Estimates, from a fitted model

Columns: ML-estimated band gap [eV]; ML-estimated shear modulus [GPa]; ML-estimated thermal conductivity [W/m·K]; ML-estimated formation energy [eV per atom]
Cd0.7Hg0.3O | 2.1 21 3.86 -1.05
H2 Si2 Te3 | 2.3 7.5 2.75 -0.07
Ag2.99Li0.01NbTe4 | 1.4 11 1.06 -0.26
Al2 Ge2 Rb4 S11 Sr2 | 3.4 15 0.73 -1.47
Hg1 Na2 O6 Si2 | 3.9 29 1.89 -2.37
Pb0.61Sr0.39Se | 1.3 26 0.96 -1.19
Bi6 Cl1 N3 O4 [No. 62] | 1.5 30 1.34 -0.63
Sn0.99Cu0.01S2 | 2.1 21 4.24 -0.52
Ag2NiGeTe4 | 0.34 14 0.72 -0.13
Cd0.03In0.98Te0.02As0.97 | 0.52 27 9.9 -0.28
PrFe2BiO6 | 1.9 64 2.79 -2.15
Ag2 Fe2 O5 S2 Sr3 | 1.3 40 2.53 -1.93
Sn0.98Hg0.02I2 | 2.3 8 0.67 -0.47
B5 Na1 O9 Sr1 | 4.9 28 2.43 -2.77
Ba2ScGa0.96In0.04Te5 | 1.0 17 0.70 -1.42
K2 Mn3 Se4 | 2.3 12 1.68 -1.09
Sb0.99GaN0.01 | 0.59 34 16.9 -0.20
H1 In1 O4 Sb2 | 2.6 26 2.64 -1.35
B1 Pt1 Sb1 [No. 216] | 0.9 73 18.2 -0.17
HgN0.8C0.2O3 [P21] | 3.7 10 0.83 -0.49
As1 Ho4 In1 Se9 | 1.5 27 0.62 -1.50
Mo0.92Ir0.08O3 | 2.2 34 4.64 -1.86
In0.09Ga0.91As [No. 216] | 1.3 43 12.7 -0.39
Ag2 Mn1 O6 S2 | 3.6 18 0.95 -1.23